Machine-learning estimates, not calculations

ML-predicted r2SCAN gives the Re_Be-V_Be pair in the -3 charge state in BeO (wurtzite) a migration energy of 2.55 eV. estimated HSE06 gives interstitial Pd diffusion in ZnSe (space group F-43m) (zinc-blende, charge 0) a diffusion barrier of 0.47 eV. ML-predicted HSE06 gives Zr at a site normally held by Zn and the Zn interstitial side by side in wurtzite ZnO a binding energy (positive if they attract) (between neutral defects) of -0.63 eV. ML-r2SCAN gives nickel migration by the interstitial mechanism in LaAlO3 (space group R-3c) (rhombohedral, charge +3) a migration barrier of 2.65 eV. surrogate HSE06 gives the Ge-on-In substitution next to the Ti_In substitutional defect in In0.5Ga0.5As, with In and Ga in alternate (001) planes (the real alloy is mostly random) a complex binding energy with E_F at mid-gap of -0.3 eV. ML-predicted HSE06 predicts that a complex of the Mn interstitial and Hf substituting for Al at nearest-neighbour separation in wurtzite AlN has a binding energy of the complex formed via Hf_Al(+1) + Mn_i(+1) → Hf_Al–Mn_i(+2) of -0.21 eV. ML-predicted HSE06 gives a complex of substitutional Ga on the Si site and a single Be interstitial at nearest-neighbour separation in 4H-SiC a binding energy associated with Ga_Si(-1) + Be_i(0) → Ga_Si–Be_i(-1) of 0.17 eV. surrogate HSE06 predicts that the Cu_Hf-Sc_Hf pair in monoclinic HfO2 has a binding energy of the neutral pair of 0.79 eV. ML-estimated HSE06 gives W at a site normally held by Ga and one Zr atom in place of a host Ga atom side by side in beta-Ga2O3 (space group C2/m) (remark: shallow levels aren't counted) a ε(+3/+2) referenced to the valence band edge of 2.04 eV. ML-estimated HSE06 gives an extra, interstitial manganese atom beside a lithium atom occupying a gallium site in wurtzite GaN a binding energy (Fermi level at the valence band's top) of 2.93 eV. ML-estimated HSE06 gives a tantalum atom occupying a silicon site beside substitutional silver on the silicon sublattice in diamond cubic Si a E_B (neutral) of 1.52 eV. estimated HSE06 gives a complex of Ba substituting for Zr and an extra, interstitial Fe atom in monoclinic ZrO2 (remark: shallow levels aren't counted) a transition level above valence band (+1/0) of 2.15 eV.